ML estimates for real and hypothetical materials (not simulated directly):

formula  symmetry  case  theory  remark  result
hexagonal Br$_{5}$As$_{2}$Se$_{2}$  P$\bar{6}$2m  -  ML-r2SCAN+rVV10  -  heat of formation -0.2 eV per atom
hexagonal TiN (titanium nitride)  P6$_{3}$/mmc  (30$\bar{3}$4) surface plane  ML-r2SCAN meta-GGA  -  work function φ 3.4 eV
largely disordered PbTi on an amorphous Al$_{2}$O$_{3}$ substrate, with 7 O/nm² at the interface  -  -  ML-r2SCAN meta-GGA  a learned potential made the glass; this method failed a lab check  effective metal work function 4.4 eV
trigonal Ca$_{6}$IrAu  P$\bar{3}$1c  -  ML-r2SCAN meta-GGA  -  estimated bandgap 0.0 eV
tetragonal Fe$_{4}$ZnAl$_{3}$  I4/mmm  -  ML-r2SCAN meta-GGA  -  Drude plasma frequency 2.9 eV
rhombohedral U$_{2}$Ni$_{2}$Sn  R$\bar{3}$m  (10$\bar{1}$4) surface plane  ML-r2SCAN meta-GGA  -  DFT-r2SCAN OH adsorption energy -1.9 eV
junction between InP$_{0.3125}$As$_{0.6875}$ and Ga$_{0.8125}$In$_{0.1875}$As (substrate: InP(001))  -  -  ML-HSE06 + spin-orbit coupling  this method failed a lab check  barrier height for electrons going from InAs$_{0.6875}$P$_{0.3125}$ to In$_{0.1875}$Ga$_{0.8125}$As 0.1 eV
amorphous As37Te47Se16  -  -  ML-r2SCAN+D3  a learned potential made the glass  estimated gap without tail states 1.1 eV
film of trigonal La$_{2}$O$_{3}$(01$\bar{1}$1) on cubic SiC$_{2}$N$_{4}$(111)  -  -  ML-r2SCAN+rVV10 with HSE06 band edges  -  barrier height for holes going from La$_{2}$O$_{3}$ to SiC$_{2}$N$_{4}$ 0.1 eV
orthorhombic Al$_{2}$GaSb  Pmmn  -  ML-r2SCAN meta-GGA  -  estimated bandgap 0.0 eV
tetragonal Ba$_{2}$AsSe  I4$_{1}$/amd  (103) surface plane  ML-RPBE  -  E$_{ad}$ of H using RPBE 0.0 eV
Se$_{56}$P$_{30}$Al$_{14}$ glass  -  -  ML-r2SCAN+rVV10  a learned potential made the glass  modulus of elasticity in tension 21 GPa
YIr2 on Si(111)  -  -  ML-r2SCAN meta-GGA  -  energy per unit interface area -0.3 J/m²
monoclinic BaMg$_{3}$O$_{4}$  Cm  Li on the Mg site, under the most favorable growth conditions for the defect  ML-r2SCAN with HSE06 band edges  further charges may be stable  midgap formation energy -0.1 eV
monoclinic Sn$_{23}$O$_{44}$  P2/m  neutral O vacancy defect, μ_O at the O-rich limit  ML-r2SCAN+U  -  ΔE$_{f}$ 3.3 eV
F-43m LiZnN(110) on P42/nmc ZrO2(101)  -  -  ML-r2SCAN+rVV10 with HSE06 band edges  -  barrier height for holes going from LiZnN to ZrO$_{2}$ 2.6 eV